| Compound | Space group | System | Theory | Remark | Result |
|---|---|---|---|---|---|
| Nd2Pd3Si5 | Ibam | - | ML-DFT-r2SCAN | - | interband part of Im ε(ω) at a photon energy of 1.25 eV 25.3 |
| KYGeCl6 | P-31c | - | ML-r²SCAN+rVV10 | - | VB1–VB2 splitting 0.000 eV |
| cubic LiBr(100)/cubic AlSb(111)B junction | - | - | ML-r²SCAN+rVV10 | - | interface dipole -1.36 eV |
| Sc2Zr2Pt3 | R3m | - | ML-DFT-r2SCAN | - | resistivity–mean free path product along the best axis 27.7 ×10⁻¹⁶ Ω m² |
| tetragonal AgAl3Sb2Se2 | P-4m2 | - | ML-r²SCAN shifted to the HSE06 gap | - | theoretical maximum power conversion efficiency of a 0.5 μm thick solar cell from direct absorption 24.4 % |
| monoclinic YAu2(SO4)4 | C2/m | - | ML-DFT-r2SCAN | - | modulus of elasticity in tension 64 GPa |
| tetragonal Mn2CoSi | P4/mmm | - | ML-DFT-r2SCAN | probably metallic, and in good metals electrons carry most of the heat | minimum lattice thermal conductivity 1.50 W/mK |
| tetragonal BiTaS4 | I41/amd | - | ML-r²SCAN+rVV10 | - | predicted E_g^dir (with SOC) 1.03 eV |
| tetragonal Ba2In9Sn | P4/mmm | - | ML-DFT-r2SCAN | - | mean sound velocity v_m 1.61 km s⁻¹ |
| orthorhombic Fr5WO4N | Cmc21 | - | ML-r²SCAN shifted to the HSE06 gap | - | birefringence Δn at long wavelengths 0.039 |
| tetragonal Ca3YO3N | I-42m | at 300 K | ML-DFT-r2SCAN | - | heat-capacity-weighted mean anharmonic linewidth relative to frequency (%) 2.20 |
| MgFeF4 | C2/c | - | ML-r²SCAN+U | - | F_vib including zero-point energy at 298 K 24 meV/atom |
| tetragonal Co4Zn5 | I4/mmm | - | ML-DFT-r2SCAN | - | Poisson's coefficient ν 0.314 |
| rhombohedral CuSb3(PO4)6 | R3 | - | ML-r²SCAN shifted to the HSE06 gap | - | energy at which direct absorption first reaches 1 per micrometre 3.15 eV |
| orthorhombic SmCrO3 | Pnma | - | ML-r²SCAN+U and HSE06 | - | intensity of the strongest IR band 736 km/mol |
| Fm-3m Rh2P(100) on Fm-3m BaS(100) | - | - | ML-r²SCAN+rVV10 with HSE06 band edges | this method failed a lab check | p-type Schottky barrier height 2.42 eV |